Machine-learning estimates, not calculations

Compound & Theory & Remark & Work of separation [J m-2] \\
\hline
I4/mmm In(101) on Fd-3m ZnFe2O4(110) & estimated r2SCAN+rVV10 & this method failed a lab check: work of separation & 1.25 \\
MnPt(001) [P4/mmm] on HfO$_2$(001) [P4$_2$/nmc] & estimated r2SCAN+rVV10 & this method failed a lab check: work of separation & 1.57 \\
Pbcn BiVO4(010) on Fm-3m SrCl2(110) & estimated r2SCAN+rVV10 & - & 0.62 \\
NbAs(001) [I4$_1$md] on TbAs(100) [Fm$\bar{3}$m] & estimated r2SCAN+rVV10 & - & 2.31 \\
Pa-3 PdAs2(110) on Pnma ThSe2(101) & estimated r2SCAN+rVV10 & this method failed a lab check: work of separation & 0.72 \\
Pm-3m Ti3AlN(100) on P43212 Cu2S(101) & estimated r2SCAN+rVV10 & this method failed a lab check: work of separation & 1.99 \\
BiGaO$_3$(001) [Pcca] on K$_2$MgH$_4$(001) [I4/mmm] & estimated r2SCAN+rVV10 & - & 0.42 \\
Hf(0001) coating on Mo$_5$Si$_3$(101) (W5Si3 type) & estimated r2SCAN+rVV10 & this method has passed no lab check, and failed one on pairs that react & 4.48 \\
R-3m HgIn(01-12) on I4/mcm Mo5Ge3(110) & estimated r2SCAN+rVV10 & - & 2.2 \\
RaF$_2$(111) [Fm$\bar{3}$m] on ZnTe(111)A [F$\bar{4}$3m] & estimated r2SCAN+rVV10 & - & 0.79 \\
TaRu(101) [P4/mmm] on Ta$_4$AlC$_3$(0001) [P6$_3$/mmc] & estimated r2SCAN+rVV10 & - & 4.86 \\
I4/mmm Hf3Te2(001) on Pnma Ca2Sn(001) & estimated r2SCAN+rVV10 & this method failed a lab check: work of separation & 0.63 \\
Ni$_3$B(001) [Pnma] on YH$_2$(111) [Fm$\bar{3}$m] & estimated r2SCAN+rVV10 & - & 2.7 \\
K$_2$MgH$_4$(001) [I4/mmm] on SiSe$_2$(110) [Ibam] & estimated r2SCAN+rVV10 & - & 0.16 \\
Fd-3m Ti2C(111) on P4/mmm CoPt(101) & estimated r2SCAN+rVV10 & - & 5.2 \\
CdSe(100) [F$\bar{4}$3m] on BiOBr(001) [P4/nmm] & estimated r2SCAN+rVV10 & - & 0.21 \\
LaZn$_5$(10$\bar{1}$0) [P6/mmm] on MgB$_2$(0001) [P6/mmm] & estimated r2SCAN+rVV10 & - & 4.03 \\
Nb$_3$Ge(111) [Pm$\bar{3}$n] on Ag$_2$BaS$_2$(0001) [P$\bar{3}$m1] & estimated r2SCAN+rVV10 & this method failed a lab check: work of separation & 2.57 \\
RuO$_2$(110) [P4$_2$/mnm] on Ta$_2$GaC(0001) [P6$_3$/mmc] & estimated r2SCAN+rVV10 & - & 4.89 \\
F-43m CuCl(110) on I-4 Cu2ZnSnS4(100) & estimated r2SCAN+rVV10 & - & 0.68 \\
Cu$_3$TaSe$_4$(110) [P$\bar{4}$3m] on KMgF$_3$(110) [Pm$\bar{3}$m] & estimated r2SCAN+rVV10 & - & 0.56 \\
Ti$_5$Si$_3$(10$\bar{1}$0) [P6$_3$/mcm] on TiB(001) [Pnma] & estimated r2SCAN+rVV10 & - & 4.81 \\
RbTmS$_2$(10$\bar{1}$4) [R$\bar{3}$m] on AgGaTe$_2$(110) [I$\bar{4}$2d] & estimated r2SCAN+rVV10 & - & 0.51 \\
IrGe(011) [Pnma] on MoO$_2$(100) [P4$_2$/mnm] & estimated r2SCAN+rVV10 & - & 0.93 \\